Predictions of a model fitted to DFT for possibly hypothetical materials (not calculations).

Q: What does ML-DFT-r2SCAN give for the Cu₃Be/a-ZrO₂ interface (remark: a learned potential made the glass; this method failed a lab check)?
A: The effective work function is 3.99 eV.

Task: estimate the ML-DFT-r2SCAN result for the largely disordered Ni₃Pd/a-HfO₂ interface (remark: a learned potential made the glass; this method failed a lab check).
Answer: effective work function 4.56 eV